{"formula": "tetragonal K2CdGeTe4", "sg": "#121", "case": "(321)-oriented surface", "xc": "ML-r²SCAN+rVV10", "specific surface energy [J/m2]": 0.4}
{"formula": "YbNi5Si3", "sg": "Pnma", "xc": "ML-r2SCAN", "predicted energy gap [eV]": 0.0}
{"formula": "Hf0.37La0.27Ta0.2Ti0.16O1.965 glass", "xc": "ML-r²SCAN+rVV10", "remark": "a learned potential made the glass", "tensile modulus [GPa]": 109}
{"formula": "amorphous Lu0.7Bi0.3O1.5/4H-SiC", "xc": "ML-r²SCAN with hybrid band edges", "remark": "a learned potential made the glass; this method failed a lab check", "conduction-edge offset (barrier for electrons) [eV]": -0.4}
{"formula": "Ti2AlC on Ge(110)", "xc": "ML-r2SCAN", "interfacial energy γ [J/m2]": -0.2}
{"formula": "triclinic Y6AlPb8OF35", "sg": "#2", "xc": "ML-r2SCAN", "B0 [GPa]": 62}
{"formula": "orthorhombic UTiNi2H6", "sg": "#38", "xc": "ML-PBEsol", "modulus of rigidity [GPa]": 62}
{"formula": "hexagonal Na2Cd", "sg": "#194", "case": "(10-10)-oriented surface", "xc": "ML-r²SCAN+rVV10", "WF [eV]": 2.7}